Estimated by a model fitted to DFT

Formula & Case & Theory & Binding energy (positive if they attract) (between neutral defects) [eV] \\
\hline
diamond (carbon) & sulfur–fluorine complex (S$_{\mathrm{C}}$–F$_{\mathrm{i}}$) & ML-predicted HSE06 & 5.6 \\